ML-HSE06 predicts that Sn2ZrO6 (space group P42/nmc) has a static relative permittivity of 17. ML-r2SCAN predicts that O$_{6}$Pd$_{2}$Ti (space group Pnma, No. 62) has a static relative permittivity of 32. ML-r2SCANh gives LuZrTiAlO7 (space group C2/c) a static relative permittivity of 24. ML-r2SCAN+U gives C$_{6}$H$_{5}$BrN$_{2}$O$_{2}$ (space group P2$_{1}$2$_{1}$2$_{1}$, No. 19) a static relative permittivity of 4.5. ML-r2SCAN gives In$_{3}$Na$_{3}$O$_{8}$Sn (space group R$\bar{3}$m, No. 166) a static relative permittivity of 9. ML-r2SCAN gives La$_{5}$NO$_{2}$Te$_{4}$ (space group Pnma, No. 62) a static relative permittivity of 21. ML-r2SCAN predicts that Ca$_{2}$GeN$_{4}$Si (space group F222, No. 22) has a static relative permittivity of 17. ML-r2SCAN gives Ga$_{3}$In$_{2}$O$_{3}$P$_{3}$ (space group Pmm2, No. 25) a static relative permittivity of 13.